Machine-learning estimates.

Compound, Functional, Remark, Formation energy [eV/atom]
a-La0.51N0.07H0.42 (density 2.136 g/cm³), ML-r2SCAN+rVV10, a learned potential made the glass, -0.66
a-Al0.46H0.54 (density 1.595 g/cm³), ML-r2SCAN+rVV10, a learned potential made the glass, -0.19
a-Ga0.27Sb0.06Se0.67, ML-r2SCAN+rVV10, a learned potential made the glass, -0.41
a-Sn0.61Al0.21In0.18O1.805, ML-r2SCAN+rVV10, a learned potential made the glass, -2.02
a-W0.91Mg0.09O2.82, ML-r2SCAN+rVV10, a learned potential made the glass, -2.27
"a-CH (atomic ratio C:H = 70:30, density 2.347 g/cm³)", ML-r2SCAN+rVV10, a learned potential made the glass, 0.31
"a-HfYOxNy (Hf:Y = 79:21, O:N = 53:47)", ML-r2SCAN+rVV10, a learned potential made the glass, -2.79
amorphous In71W18Zn6Mg5 oxide, ML-r2SCAN+rVV10, a learned potential made the glass, -1.94
a-Sn0.39Ta0.37In0.24O2.065, ML-r2SCAN+rVV10, a learned potential made the glass, -2.29
amorphous Fe70B17Cu13, ML-r2SCAN, a learned potential made the glass, 0.09
amorphous Si53Fe25Ca22 oxide, ML-r2SCAN+rVV10, a learned potential made the glass, -2.91
"a-SiBOxNy (Si:B = 88:12, O:N = 81:19)", ML-r2SCAN+rVV10, a learned potential made the glass, -2.48